# Surrogate-model predictions for possibly hypothetical materials (not calculations)

Q: What does ML-r2SCAN+rVV10 give for the palladium(111)/tungsten carbide-structured tantalum nitride (10−10) interface (remark: this method failed a lab check)?
A: The work of separation is 2.5 J m-2.

Task: estimate the ML-r2SCAN+rVV10 result for the platinum(001)/Nb-terminated Nb2AlC(0001) interface (remark: this method failed a lab check).
Answer: work of separation 6.3 J m-2

Task: estimate the ML-r2SCAN+rVV10 result for the lead(111)/Ta-terminated tungsten carbide-structured tantalum nitride (10−11) interface (remark: this method failed a lab check).
Answer: work of separation 2.3 J m-2

Q: What does ML-r2SCAN+rVV10 give for the ruthenium aluminide (110)/indium tantalate (010) interface (remark: this method failed a lab check)?
A: The work of separation is 1.7 J m-2.

Q: What does ML-r2SCAN+rVV10 give for the rhodium(001)/nickel germanide (210) interface (remark: this method failed a lab check)?
A: The work of separation is 3.8 J m-2.

Q: What does ML-r2SCAN+rVV10 give for the palladium(001)/iridium monosilicide (010) interface (remark: this method failed a lab check)?
A: The work of separation is 4.2 J m-2.

Task: estimate the ML-r2SCAN+rVV10 result for Os(0001) on YOF(0001) (rhombohedral oxyfluoride structure) (remark: this method failed a lab check).
Answer: work of separation 0.6 J m-2

Task: estimate the ML-r2SCAN+rVV10 result for the titanium aluminide (101)/iridium oxide (101) interface (remark: this method failed a lab check).
Answer: work of separation 5.3 J m-2

Q: What does ML-r2SCAN+rVV10 give for the calcium(001)/lithium niobate (11−20) interface (remark: this method failed a lab check)?
A: The work of separation is 1.8 J m-2.

Q: What does ML-r2SCAN+rVV10 give for the cobalt(0001)/B-terminated hafnium diboride (0001) interface (remark: this method failed a lab check)?
A: The work of separation is 5.0 J m-2.

Q: What does ML-r2SCAN+rVV10 give for the ruthenium(0001)/diniobium carbide (0001) interface (remark: this method failed a lab check)?
A: The work of separation is 5.9 J m-2.

Q: What does ML-r2SCAN+rVV10 give for the AgMg(110)/lanthanum scandate (010) interface (remark: this method failed a lab check)?
A: The work of separation is 1.6 J m-2.

Q: What does ML-r2SCAN+rVV10 give for La(111) on Sb2O3(100) (valentinite structure) (remark: this method failed a lab check)?
A: The work of separation is 1.2 J m-2.

Q: What does ML-r2SCAN+rVV10 give for the magnesium(0001)/lanthanum oxide (0001) interface (remark: this method failed a lab check)?
A: The work of separation is 0.7 J m-2.

Task: estimate the ML-r2SCAN+rVV10 result for Fe(110) on OsB2(110) (ruthenium diboride structure) (remark: this method failed a lab check).
Answer: work of separation 4.6 J m-2

Q: What does ML-r2SCAN+rVV10 give for the lead(001)/yttrium tantalate (010) interface (remark: this method failed a lab check)?
A: The work of separation is 0.3 J m-2.